Output of a DFT surrogate for known or invented materials (not first-principles results):

With ML-DFT (PBEsol), we obtain for ZnPd4La (110) (Cmmm) a work function Φ of 3.63 eV.
With ML-DFT (r2SCAN), we obtain for Pt4Co3Nb2 (20-1) (C2/m) a work function Φ of 4.65 eV.